These calculated values have been blurred a little, so none is exact.

For the O vacancy (V_O) in sinoite (disilicon dinitride oxide), approximate PBE0 gives the metastable transition level above valence band (+1/0) as about 0.9 eV.
Our approximate hybrid DFT (HSE06) estimate of the metastable transition level above valence band (0/-1) for interstitial H in MgO (Fm-3m) is 4.35 eV.
This section concerns antisite Si on the N sublattice complexed with antisite Si on the N sublattice (Si_N–Si_N) in β-silicon nitride, whose metastable transition level above valence band (+1/0) in approximate DFT (r2SCAN) is 0.1 eV.
Evaluating the metastable transition level above valence band (+2/+1) for a cadmium–tellurium divacancy (V_Cd–V_Te) in cadmium telluride with approximate hybrid DFT (HSE06) gives about 0.13 eV.
System: C incorporated on the O sublattice complexed with La incorporated on the Zr sublattice (C_O–La_Zr) in monoclinic zirconium oxide (P21/c); functional: approximate hybrid DFT (HSE06); metastable transition level above valence band (+4/+3): about 2.08 eV.
